Output of a DFT surrogate (not first-principles results).

## tetragonal Cu₂MnBiO₆ [I4/m]
ML-r2SCAN+U results
product of resistivity and mean free path: 40 ×10⁻¹⁶ Ω m²

## monoclinic SrMgMn₃Ga₅Ni₄ [C2/m]
ML-r2SCAN results
λ at the reflectance dip: 451 nm

## orthorhombic RbGaO₂ [Pbca], Fe_{Ga} center
ML-r2SCAN, against HSE06's band edges results
trap depth of the deepest defect level, relative to the nearest band edge: 1.4 eV

## orthorhombic BaMgS₂ [Cmcm]
ML-r2SCAN + SOC results
valence-band spin splitting: 0.0 meV